compound  symmetry  system  theory  remark  formation energy with Fermi level in mid gap [eV]
monoclinic CdGe₄O₉  C2, No. 5  interstitial Ge (Geᵢ), growth conditions most conducive to defect formation  ML-r2SCAN with HSE06 band edges  further charges may be stable  -0.82
double perovskite La₂NiTiO₆  -  Ti vacancy (V_Ti), growth conditions most conducive to defect formation  ML-r2SCAN with HSE06 band edges  further charges may be stable  1.25